formula; space group; system; method; remark; result
amorphous Zn45Si28W27 oxide; -; -; ML-r²SCAN with HSE06's shift; "a learned potential made the glass; this method failed a lab check"; predicted Eg (Tauc) 4.4 eV
Hf3Ru3SnAs2; P-62m; -; ML-DFT (r2SCAN); -; G-modulus 83 GPa
Zn3BeTe4; No. 121; Al substitutional on Zn, in the growth regime where the defect forms most readily; ML-r²SCAN+rVV10 with HSE06 band edges; further charges may be stable; formation energy with the Fermi level at midgap 0.6 eV
Y2RhSbO7; No. 74; -; ML-DFT (r2SCAN); -; predicted electronic band gap 1.5 eV
ZnP2(001) on a BiF3(010) substrate; -; -; ML-r²SCAN+rVV10; this method failed a lab check; ideal work of separation (W_sep) 0.6 J/m^2
Al4Ga6As2P3Cl10; No. 14; -; ML-DFT (r2SCAN); -; r2SCAN high-frequency relative permittivity 4.3
amorphous As80Sr20 oxide; -; -; ML-DFT (r2SCAN); a learned potential made the glass; formation energy per atom (ΔEf) -2.1 eV/atom
a-Ga31Te64S5 (at.%); -; -; ML-r²SCAN+rVV10; a learned potential made the glass; Young's modulus 25 GPa
a-Zr11Ga4Te18Se67 (at.%); -; -; ML-r²SCAN+rVV10; a learned potential made the glass; density (d) 4.8 g/cm3
In0.3125Al0.6875As0.3125P0.6875/GaAs interface, coherently strained to (001)-oriented AlAs0.875P0.125; -; -; ML-HSE06 + SOC; this method failed a lab check; band offset CBM(second layer) − CBM(first layer) -0.1 eV
Si0.8P0.2O2.1/GaN interface; -; -; ML-r²SCAN with hybrid band edges; "a learned potential made the glass; this method failed a lab check"; electron barrier height 4.1 eV
Hf6Ni2S; C2/m; S migration by the interstitial mechanism, path: the easiest; ML-r²SCAN on a learned potential's paths; -; Em 1.7 eV
a-(ZrO2)0.674(La2O3)0.124(TiO2)0.202; -; -; ML-r²SCAN+rVV10; a learned potential made the glass; density (d) 5.4 g/cm3
a-(SiO2)0.684(Ta2O5)0.316; -; -; ML-DFT (r2SCAN); a learned potential made the glass; formation energy per atom (ΔEf) -2.9 eV/atom
Rb2SrCr2O8; P21; Sr and Rb on each other's sites, charge: 0; ML-DFT (r2SCAN); -; E_f (close antisite pair) 0.9 eV
Na(100) on a BaSrTi2O6(110) [perovskite (100)] substrate; -; -; ML-r²SCAN+rVV10; this method failed a lab check; ideal work of separation (W_sep) 1.4 J/m^2